Estimated by a model fitted to DFT

| Compound | Case | Functional | Binding energy for p-type limit, EF = Ev (> 0 is attractive) [eV] |
|---|---|---|---|
| Ge | Si-Sn pair (Si_Ge–Sn_Ge) | ML-estimated hybrid DFT (HSE06) | 0.01 |